Compound & Space group & System & Method & Remark & Result \\
\hline
hexagonal La & P6$_3$/mmc & dilute solid solution of barium & ML-DFT (r2SCAN) & - & heat of solution from its element 0.49 eV \\
(20$\bar{1}$)-oriented monoclinic CaPd$_3$Ga$_2$ surface & C2/m & - & ML-DFT (r2SCAN) & - & adsorption energy of NH3 by r2SCAN -0.92 eV \\
(100)-oriented cubic CuBC$_4$N$_4$ surface & P$\bar{4}$3m & from the bulk band edges & ML-hybrid DFT (HSE06) & - & ionization energy 8.14 eV \\
Sr6Bi2Ga12O27 & R3 & (02-27) surface & ML-DFT (r2SCAN) & - & surface energy 1.09 J/m2 \\
ω-Hf & - & dilute solid solution of silver & ML-DFT (r2SCAN) & - & heat of solution from its element 0.46 eV \\
glassy Ge-Se-S-Ga (19 at.% Se, 18 at.% S and 5 at.% Ga, balance Ge) & - & - & ML-r²SCAN+D3 & a learned potential made the glass & formation energy -0.11 eV/atom \\
In0.1875Al0.0625Ga0.75As/AlP on GaAs(001) & - & - & ML-HSE06 with spin–orbit coupling & this method failed a lab check & electron barrier from the first layer into the second -0.20 eV \\
Cd$_2$SeTe(110) covered by Nb$_2$AlC & - & - & ML-DFT (r2SCAN) & - & interface energy 0.40 J/m² \\